Estimates, from a fitted model

Inset: Rb2TcBO2F5; ML-estimated formation enthalpy per atom = -2.63 eV/atom.